formula & space group & system & theory & remark & (-1/0) level relative to the valence band maximum [eV] \\
\hline
BaZn(BO3)F & No. 174 & substitutional silicon on the boron site (Si_B) & ML-DD-RSH-CAM & further charges may be stable & 5.7 \\
Sr2TiO4 (strontium orthotitanate) & No. 139 & substitutional aluminum on the titanium site (Al_Ti) & ML-r2SCAN with HSE06 band edges & further charges may be stable & 0.8 \\
YSc2Au3Se6 & No. 12 & scandium monovacancy (V_Sc) & ML-DFT-HSE06 & further charges may be stable & 0.1 \\
FeSbS & P21/c & N on S's site & ML-r2SCAN with HSE06 band edges & further charges may be stable & 0.9 \\
Ti4Ni2B6O19 & No. 227 & titanium-on-nickel antisite (Ti_Ni) & ML-DFT-HSE06 & further charges may be stable & 3.8 \\
NaPr(SeO4)2 & No. 2 & substitutional chlorine on the oxygen site (Cl_O) & ML-r2SCAN with HSE06 band edges & further charges may be stable; 4f levels left out & 3.0 \\
ZnGeP2 (zinc germanium phosphide) & No. 122 & substitutional iron on the germanium site (Fe_Ge) & ML-r2SCAN with HSE06 band edges & further charges may be stable & 0.4 \\
Ca3Sb2Se8 & No. 14 & substitutional zirconium on the calcium site (Zr_Ca) & ML-r2SCAN+rVV10 with HSE06 band edges & further charges may be stable & 1.4 \\
BaMgGe & Pnma & Mg vacancy & ML-DFT-HSE06 & further charges may be stable & 0.0 \\
BaCa2Cl6 & No. 162 & substitutional platinum on the calcium site (Pt_Ca) & ML-DFT-HSE06 & further charges may be stable & 4.9 \\
CaB2S4 & P21/c & interstitial B & ML-r2SCAN with HSE06 band edges & further charges may be stable & 2.3 \\
La(SeO4)Cl & No. 12 & chlorine-on-oxygen antisite (Cl_O) & ML-r2SCAN with HSE06 band edges & further charges may be stable & 2.4 \\
Dy6Cd2SeS10 & No. 39 & substitutional phosphorus on the sulfur site (P_S) & ML-DD-RSH-CAM & further charges may be stable; 4f levels left out & 0.9 \\
Se (selenium) & No. 152 & phosphorus substitutional (P_Se) & ML-r2SCAN+rVV10 with HSE06 band edges & further charges may be stable & 0.5 \\
Y2GaSbN4 & Pmn21 & Y on Ga's site & ML-r2SCAN with HSE06 band edges & further charges may be stable & 1.9 \\
CuMg2InS4 & No. 121 & substitutional manganese on the indium site (Mn_In) & ML-DFT-HSE06 & further charges may be stable & 0.8 \\
SrYCuS3 & No. 63 & strontium monovacancy (V_Sr) & ML-DFT-HSE06 & further charges may be stable & 0.1 \\
Ba2Si3O8 & P21/c & K on Ba's site & ML-DD-RSH-CAM & further charges may be stable & 2.6 \\
Y3TlO6 & No. 206 & oxygen monovacancy (V_O) & ML-DFT-HSE06 & further charges may be stable & 2.9 \\
Cs2AlHF4 & No. 62 & substitutional oxygen on the fluorine site (O_F) & ML-r2SCAN with HSE06 band edges & further charges may be stable & 2.8 \\
Li2Mg4AlGaTe8 & No. 62 & aluminum monovacancy (V_Al) & ML-r2SCAN+rVV10 with HSE06 band edges & further charges may be stable & 1.1 \\
Cu2CoBS4 & No. 82 & substitutional zinc on the copper site (Zn_Cu) & ML-DFT-HSE06 & further charges may be stable & 1.7 \\
GeSe3 & No. 1 & substitutional nitrogen on the selenium site (N_Se) & ML-DFT-HSE06 & further charges may be stable & 0.8 \\
NbS3 (niobium trisulfide) & No. 14 & substitutional zirconium on the sulfur site (Zr_S) & ML-DFT-HSE06 & further charges may be stable & 1.0 \\